Estimated by a model fitted to DFT

{"compound": "monoclinic HfO2", "space_group": "P21/c, monoclinic", "system": "Ca-K pair (Ca_Hf–K_Hf)", "method": "estimated hybrid DFT (HSE06)", "binding energy (positive if they attract) (Fermi level at the conduction band's bottom) [eV]": -1}
{"compound": "diamond cubic Si", "system": "B-Ga pair (B_Si–Ga_Si)", "method": "ML-hybrid DFT (HSE06)", "binding energy (positive if they attract) (B_Si(-1) + Ga_Si(-1) → B_Si–Ga_Si(-2)) [eV]": -0.45}
{"compound": "wurtzite GaN", "space_group": "P63mc, hexagonal", "system": "Cd-Lu pair (Cd_Ga–Lu_Ga)", "method": "ML-predicted hybrid DFT (HSE06)", "binding energy (positive if they attract) (between neutral defects) [eV]": 0.05}